Within ML-r²SCAN+rVV10 with HSE06 band edges, nitrogen substituting for sulfur (N_{S}) in SrAu2S2 (I41/amd) (remark: further charges may be stable) is found to have an acceptor ionization energy (1-/0) of 1.01 eV.
Al3Zn4CuPd5W5 (Pnma) was studied in ML-r²SCAN, where its ΔEf equals -0.26 eV/atom.
TaTi3N4 (Pm-3m) was studied in ML-r²SCAN, quasi-harmonic to first order, where its αV/3 at room temperature (r2SCAN) equals 7.7 ×10⁻⁶ K⁻¹.
Mg8Co3N8 (C2/m) was studied in ML-r²SCAN, where its ΔEf equals -0.55 eV/atom.
Within ML-HSE06 + spin-orbit coupling, an In0.5625Ga0.4375As0.5P0.5/Al0.3125Ga0.6875As0.4375Sb0.5625 heterostructure grown on InP(001) (remark: this method failed a lab check) is found to have a conduction band offset Ec(Al0.3125Ga0.6875As0.4375Sb0.5625) − Ec(In0.5625Ga0.4375As0.5P0.5) of 0.58 eV.
non-crystalline Y0.73Si0.23La0.04O1.61 was studied in an ML model of a learned potential, where its mass density equals 4.68 g/cm³.
Within ML-HSE, antisite silicon on the beryllium sublattice (Si_{Be}) in BeSiSb2 (I-42d) (remark: further charges may be stable) is found to have a (0/1+) donor level above the valence band of 0.91 eV.
CuMnBi (F-43m) was studied in ML-r²SCAN, where its Drude plasma frequency equals 2.21 eV.
Within ML-r²SCAN+rVV10 with HSE06 band edges, a lithium vacancy (V_{Li}) in Li2SnTe2S (Cmc21) (remark: further charges may be stable) is found to have an acceptor ionization energy (1-/0) of 0.58 eV.
Within an ML model of a dielectric-dependent hybrid + spin-orbit coupling, a β-Al1.5In0.25Ga0.25O3/β-AlGaO3 heterostructure grown on β-AlIn0.5Ga0.5O3(001) (remark: this method failed a lab check) is found to have a conduction band offset Ec(β-AlGaO3) − Ec(β-Al1.5In0.25Ga0.25O3) of 0.00 eV.
Within ML-r²SCAN+D4, trigonal iridium ditelluride (0001) is found to have a WF of 5.07 eV.
V5In3B (P63/mcm) was studied in ML-r²SCAN, where its K0 equals 109 GPa.
Within ML-r²SCAN+rVV10, a neutral S vacancy in PdTi2S6 (P-1) (S-rich) is found to have a defect formation energy of 0.85 eV.
a β-In0.5Ga1.5O3/β-Al0.75Ga1.25O3 heterostructure grown on β-Ga2O3(010) was studied in an ML model of a dielectric-dependent hybrid + spin-orbit coupling (remark: this method failed a lab check), where its conduction band offset Ec(β-Al0.75Ga1.25O3) − Ec(β-In0.5Ga1.5O3) equals 1.27 eV.
Within ML-r²SCAN, Co4SiB2 (P-6m2) is found to have a modulus of elasticity in shear of 110 GPa.
Within ML-r²SCAN+rVV10, cubic AuZn (111) on a hexagonal LaSeF (10-12) substrate, coincidence cell 2 (remark: this method failed a lab check) is found to have a W_sep of 1.14 J/m^2.